{"formula": "C4H6V2O6", "sg": "P-1", "xc": "ML-r²SCAN+rVV10", "minimum lattice thermal conductivity [W/(m K)]": 1.20}
{"formula": "kesterite Ag2ZnSiSe4", "xc": "ML-r²SCAN+rVV10", "minimum lattice thermal conductivity [W/(m K)]": 0.483}
{"formula": "H4 K2 Pt1", "sg": "I4/mmm", "xc": "ML-r2SCAN", "minimum lattice thermal conductivity [W/(m K)]": 0.484}
{"formula": "Mg5LaN4", "sg": "C2/m", "xc": "ML-r2SCAN", "remark": "probably metallic, and in good metals electrons carry most of the heat", "minimum lattice thermal conductivity [W/(m K)]": 1.42}
{"formula": "Mg3 Mn1 O16 P4", "sg": "Pm", "xc": "ML-r²SCAN+U", "minimum lattice thermal conductivity [W/(m K)]": 1.59}
{"formula": "Ac3 Al7 Au2", "sg": "R-3m", "xc": "ML-r2SCAN", "remark": "probably metallic, and in good metals electrons carry most of the heat", "minimum lattice thermal conductivity [W/(m K)]": 0.654}
{"formula": "Ag1 F1 Mg1", "sg": "Cm", "xc": "ML-r2SCAN", "remark": "probably metallic, and in good metals electrons carry most of the heat", "minimum lattice thermal conductivity [W/(m K)]": 0.797}
{"formula": "Ba8Zn3Hg4Te15", "sg": "P-421m", "xc": "ML-r²SCAN+rVV10", "minimum lattice thermal conductivity [W/(m K)]": 0.329}
{"formula": "P1 Pt3 Y1", "sg": "I4mm", "xc": "ML-r2SCAN", "remark": "probably metallic, and in good metals electrons carry most of the heat", "minimum lattice thermal conductivity [W/(m K)]": 0.735}
{"formula": "Ba3 O6 Te1", "sg": "R-3", "xc": "ML-r2SCAN", "minimum lattice thermal conductivity [W/(m K)]": 0.666}
{"formula": "Pd7 Y3 Zn2", "sg": "R-3m", "xc": "ML-r2SCAN", "remark": "probably metallic, and in good metals electrons carry most of the heat", "minimum lattice thermal conductivity [W/(m K)]": 0.756}
{"formula": "Cr9 Cu2 F54 K1 Mg3", "sg": "P6_3/mmc", "xc": "ML-r²SCAN+U+rVV10", "minimum lattice thermal conductivity [W/(m K)]": 0.86}
{"formula": "Cl1 Si5 Sn2", "sg": "I4/mmm", "xc": "ML-r2SCAN", "remark": "probably metallic, and in good metals electrons carry most of the heat", "minimum lattice thermal conductivity [W/(m K)]": 0.651}
{"formula": "Co1 Pd4 Ti5", "sg": "P4/mmm", "xc": "ML-r2SCAN", "remark": "probably metallic, and in good metals electrons carry most of the heat", "minimum lattice thermal conductivity [W/(m K)]": 0.97}
{"formula": "C6H6AgIN4O4", "sg": "P-1", "xc": "ML-r²SCAN+rVV10", "minimum lattice thermal conductivity [W/(m K)]": 0.713}
{"formula": "Be2 Ga1 In1 O5", "sg": "Cm", "xc": "ML-r2SCAN", "minimum lattice thermal conductivity [W/(m K)]": 1.87}
{"formula": "Y5Sc6Al6Pd3", "sg": "P4/mmm", "xc": "ML-r2SCAN", "remark": "probably metallic, and in good metals electrons carry most of the heat", "minimum lattice thermal conductivity [W/(m K)]": 0.807}
{"formula": "Ti3V2As3", "sg": "P63/mcm", "xc": "ML-r2SCAN", "remark": "probably metallic, and in good metals electrons carry most of the heat", "minimum lattice thermal conductivity [W/(m K)]": 1.15}
{"formula": "Ca5 N4 Zr2", "sg": "P6/mmm", "xc": "ML-r2SCAN", "remark": "probably metallic, and in good metals electrons carry most of the heat", "minimum lattice thermal conductivity [W/(m K)]": 0.90}
{"formula": "TiPbAl", "sg": "Pnma", "xc": "ML-r2SCAN", "remark": "probably metallic, and in good metals electrons carry most of the heat", "minimum lattice thermal conductivity [W/(m K)]": 0.663}
{"formula": "La13AlCu3Ni4", "sg": "P21/m", "xc": "ML-r2SCAN", "remark": "probably metallic, and in good metals electrons carry most of the heat", "minimum lattice thermal conductivity [W/(m K)]": 0.362}
{"formula": "As3 Bi1 La6 Sb2", "sg": "C2/m", "xc": "ML-r²SCAN+rVV10", "remark": "probably metallic, and in good metals electrons carry most of the heat", "minimum lattice thermal conductivity [W/(m K)]": 0.494}
{"formula": "Cu5 P1 Sn1", "sg": "P4/mmm", "xc": "ML-r2SCAN", "remark": "probably metallic, and in good metals electrons carry most of the heat", "minimum lattice thermal conductivity [W/(m K)]": 0.91}
{"formula": "ScHf4InC2", "sg": "P-6m2", "xc": "ML-r2SCAN", "remark": "probably metallic, and in good metals electrons carry most of the heat", "minimum lattice thermal conductivity [W/(m K)]": 0.87}
{"formula": "Ba2Ir3Si", "sg": "P63/mmc", "xc": "ML-r2SCAN", "remark": "probably metallic, and in good metals electrons carry most of the heat", "minimum lattice thermal conductivity [W/(m K)]": 0.532}
{"formula": "ScVSn5", "sg": "P4/mmm", "xc": "ML-r2SCAN", "remark": "probably metallic, and in good metals electrons carry most of the heat", "minimum lattice thermal conductivity [W/(m K)]": 0.526}
{"formula": "YMgAuGa", "sg": "F-43m", "xc": "ML-r2SCAN", "remark": "probably metallic, and in good metals electrons carry most of the heat", "minimum lattice thermal conductivity [W/(m K)]": 0.568}
{"formula": "Bi2 Pd1 Y6", "sg": "P-62m", "xc": "ML-r²SCAN+rVV10", "remark": "probably metallic, and in good metals electrons carry most of the heat", "minimum lattice thermal conductivity [W/(m K)]": 0.505}
{"formula": "Bi5 Fe1 La3", "sg": "P6_3/mcm", "xc": "ML-r²SCAN+rVV10", "remark": "probably metallic, and in good metals electrons carry most of the heat", "minimum lattice thermal conductivity [W/(m K)]": 0.358}
{"formula": "ordered Ag6GeMo0.25W0.75S8", "sg": "R3m", "xc": "ML-r2SCAN", "minimum lattice thermal conductivity [W/(m K)]": 0.404}
{"formula": "Cu1 Ru5 S8", "sg": "F-43m", "xc": "ML-r²SCAN+rVV10", "remark": "probably metallic, and in good metals electrons carry most of the heat", "minimum lattice thermal conductivity [W/(m K)]": 0.94}
{"formula": "Ga1 Pt2 Sn1 Sr1", "sg": "P2_1/m", "xc": "ML-r2SCAN", "remark": "probably metallic, and in good metals electrons carry most of the heat", "minimum lattice thermal conductivity [W/(m K)]": 0.426}